These calculated values have been blurred a little, so none is exact.

Approximate DFT-HSE06 predicts the transition level above valence band (+1/0) for Cl replacing O adjacent to an O vacancy defect in monoclinic zirconium oxide (P2₁/c, No. 14) to be 4.45 eV.
If approximate PBE0 is used for N on B's site next to a vacancy of B in h-BN (P63/mmc) (remark: N_B–v_B(+2) may not be converged), the resulting transition level above valence band (+2/+1) is 1.30 eV.
What does approximate PBE0 give for the transition level above valence band (0/-2) of Al on Zr's site next to N on O's site in monoclinic ZrO2 (P21/c) (remark: the host may rearrange around Al_Zr–N_O(0))? 2.8 eV.
System: Ga replacing Sn adjacent to K replacing Sn in alpha-stannous oxide; functional: approximate DFT-r2SCAN; transition level above valence band (0/-2): about 0.24 eV.
The table lists the approximate PBE0 transition level above valence band (+1/-1) for the H interstitial in zircon-type hafnium orthosilicate as 5.2 eV.
For F replacing O adjacent to Mg replacing Al in theta-aluminium oxide, the transition level above valence band (0/-2) expected from approximate DFT-r2SCAN is about 5.85 eV.
The transition level above valence band (0/-1) obtained with approximate DFT-HSE06 for Ca replacing Y adjacent to F replacing O in cubic yttrium(III) oxide (Ia3̄, No. 206) (remark: a level of Ca_Y–F_O(-1) may be missing) is about 5.4 eV.
For C on N's site next to a vacancy of N in wurtzite GaN (P63mc), we find the approximate DFT-HSE06 transition level above valence band (+2/0) to be about 0.70 eV.
The approximate DFT-HSE06 data give the transition level above valence band (0/-2) for Al replacing Hf adjacent to Lu replacing Hf in monoclinic hafnium dioxide (remark: the host may rearrange around Al_Hf–Lu_Hf(0)) as about 1.16 eV.
Entry for Si on C's site next to a vacancy of C in C (Fd-3m): approximate DFT-r2SCAN transition level above valence band (-1/-2) = about 1.6 eV.
The transition level above valence band (+2/+1) for Si on In's site next to a vacancy of P in zinc-blende InP (F-43m), according to approximate DFT-HSE06, is about 0.54 eV.
For a system consisting of Cd replacing Ga adjacent to P replacing N in wurtzite gallium(III) nitride (remark: Cd_Ga–P_N can rearrange into a lower defect), the approximate DFT-HSE06 transition level above valence band (0/-1) is about 1.21 eV.
The table lists the approximate DFT-r2SCAN transition level above valence band (0/-2) for C replacing Si in α-quartz silicon dioxide (P3₂21, No. 154) (remark: some electrons of C_Si(-2) may be the host's own; the host may rearrange around C_Si(-2)) as 6.8 eV.
